ML-r²SCAN+rVV10 with HSE06 band edges gives InSe(0001) [P6₃/mmc] covered by TiSi₂(001) [Fddd] (remark: this method failed a lab check) an electron barrier of -0.21 eV. ML-HSE06+SOC predicts that the GaAs/In₀.₅Ga₀.₅As₀.₈₇₅P₀.₁₂₅ heterojunction, (110) orientation, at the in-plane lattice constant of GaAs (remark: this method failed a lab check) has an electron barrier from the first layer into the second of -0.22 eV.